| Formula | Symmetry | Functional | Remark | Result |
|---|---|---|---|---|
| In0.875Ga0.125As/Zn0.3125Cd0.6875S, pseudomorphic on InP(001) | - | ML-HSE06 with spin–orbit coupling | this method failed a lab check | electron barrier from In0.875Ga0.125As into Zn0.3125Cd0.6875S 0.43 eV |
| Sc6SiSe5 | No. 12 | ML-r²SCAN | - | estimated electronic band gap 0.00 eV |